Estimates only: a machine-learned model predicted what each named method would give, and no value below is a calculation or measurement. Some random noise has been added.

At the surrogate HSE06 level, the pairing energy (isolated neutral defects minus neutral pair, positive if bound) for the 1NN complex of the Y_Si substitutional defect with substitutional Pt in Si (Fd-3m) is about 1.7 eV.
Surrogate HSE06 pair binding strength (energy by which the neutral pair lies below its separate neutral constituents) for a defect pair in SiGe with substitutional vanadium on the Si site next to the Au_i defect: 1.2 eV.
In the case of Mg on the Si sublattice and one Cu atom in place of a host Ge atom side by side in SiGe, the pair stabilization energy (energy saved by combining two neutral defects into a neutral complex) from surrogate HSE06 is about 1.0 eV.
The surrogate HSE06 result for the binding energy (neutral pair relative to its separate neutral parts, positive if bound) of a pair of adjacent defects in silicon comprising the Ti interstitial and Li substituting for Si is 2.7 eV.
Question: For substitutional N immediately neighbouring Si substituting for Ge in germanium (remark: all defects neutral), what is the binding energy in surrogate HSE06? Answer: about 0.2 eV.
Evaluating the total cluster binding energy for the vacancy-dopant cluster Te2InV in silicon (remark: all defects neutral) with surrogate HSE06 gives 7.76 eV.
With the surrogate HSE06 functional, the full dissociation energy (cost of separating the cluster into a vacancy and individual dopants, all neutral) for a cluster of three Te and one As substituted next to a vacancy in germanium works out to about 8.65 eV.
We report the surrogate HSE06 binding energy (drop in energy from two distant neutral defects to one neutral pair) for the nearest-neighbour pair of Pd at a site normally held by Ge and a single S atom replacing Ge in SiGe as 1.44 eV.
As for Zr at an interstitial site bound to the vacancy-centred P2V cluster in Si, the capture energy (drop in energy on adding one neutral interstitial to the neutral cluster) with surrogate HSE06 comes out at 3.0 eV.
For interstitial vanadium and interstitial Zn in adjacent positions in the silicon lattice, we find the surrogate HSE06 neutral-state binding energy to be 1.12 eV.
Within the surrogate HSE06 approximation, the binding energy for a pair of adjacent defects in Ge (Fd-3m) comprising one Cu atom in place of a host Ge atom and the Cl_i defect (remark: all defects neutral) takes the value 1.4 eV.
Surrogate HSE06 puts the total cluster binding energy for a vacancy whose nearest neighbours include three N and one Te in germanium (remark: all defects neutral) at about 8.23 eV.
In this work, the defect-pair binding energy (all species neutral, positive for attraction) for SiGe with Ni on the Si sublattice sitting right next to interstitial Mn at the surrogate HSE06 level is 2.2 eV.
For the O-on-Ge substitution as a nearest neighbour of one Mn atom in place of a host Ge atom in SiGe, ordered as zinc blende (the real alloy is random), the surrogate HSE06 neutral complex binding energy is 0.86 eV.
The surrogate HSE06 number for the total binding energy (energy released on assembling the neutral cluster from isolated neutral defects) of a vacancy with two In and one Be on neighbouring lattice sites in germanium is 2.89 eV.
In this work, the binding energy (separated minus paired, all defects neutral) for the Bi-on-Ge substitution paired with Pd at a site normally held by Ge at nearest-neighbour distance in SiGe, ordered as zinc blende (the real alloy is random) at the surrogate HSE06 level is 1.5 eV.
Going by surrogate HSE06, the attachment energy (one extra neutral interstitial joining a neutral cluster, positive if bound) for interstitial Co held at the dopant-decorated vacancy In2V in Si (Fd-3m) should be 2.02 eV.
Within the surrogate HSE06 approximation, the binding energy (neutral pair relative to its separate neutral parts, positive if bound) for Si with an interstitial Mo atom sitting right next to a substitutional P atom takes the value 0.47 eV.
